Estimates, from a fitted model

# ML-estimated atomic volume [Å³]; ML-estimated indentation hardness [gigapascals]; ML-estimated volume modulus [GPa]; ML-estimated melting point [K]
Ca3Pd2Al7 is 19.67 5.8 75 1322
SnZn4Se7 is 24.5 2.2 43 1264
CsGeBiSe4 is 32.2 1.1 17 902
Co2Hg is 14.02 2.3 130 1180
GdMgF4 is 13.29 5.2 78 1346
ScAlCu2 is 14.83 4.4 110 1420
Y3P5O12 (I-43m, #217) is 14.39 6.2 65 1221
AlAgBP2HO9 (P2_1/c, #14) is 10.76 6.7 71 1027
InMo2Se4 is 22.5 3.0 49 1340
Sr2Sb2Ge3O2 (P2_1/c, #14) is 23.0 3.6 47 1145
Ca2Cd3B6Pt2O18 is 10.95 7.5 130 1448
MnH4C4O4F3 is 11.14 1.8 20 457
Rb2As2H2S7 is 24.8 0.8 12 540
NaV2CuH5C2O6 is 10.51 4.0 44 869
Al4B12O28RbZn4 (P-43m) is 8.70 15 200 1595
KYbCoWO6 is 12.36 8 130 1710
Ca9AlTe2O9 is 17.12 5.2 90 1934
RbEuF3 is 20.4 2.1 41 1278
RbSbC2N2Cl2F6 is 18.23 0.9 9 372
NdCrGeO5 is 11.91 11 160 2096
La0.66Ca0.34MnO3 is 11.57 10 150 1948
Ca5SrSi9Pb9O33 is 14.47 4.9 74 1447
CsV0.85Cd0.15I3 (P6_3/mmc, #194) is 40.0 0.8 14 949
Sr2Ta2Al4CoO14 is 12.52 9 130 1923
Ni3Ag4P2O10 is 11.86 3.9 100 1273
K2NaI3 is 40.2 0.14 13 824
KY2Zr2P2O5 is 16.84 8 100 2045
HMgP3O9 is 11.59 5.3 59 948
CaYSi4N7 is 11.29 18 180 2214
LuCuBi is 22.4 2.8 72 1448
ErP2Os2 is 15.48 7.9 180 2215
RbScSb2Se7 is 29.1 1.2 21 948